trigonal Na$_{3}$Cr$_{2}$F$_{4}$(11$\bar{2}$0) (P3m1) by ML-r2SCAN meta-GGA → surface energy 0.5 J/m²
a-Ge$_{0.7}$Ca$_{0.3}$O$_{1.7}$/4H-SiC gate stack by ML-r²SCAN with hybrid band edges (remark: a learned potential made the glass; this method failed a lab check) → electron barrier 0.0 eV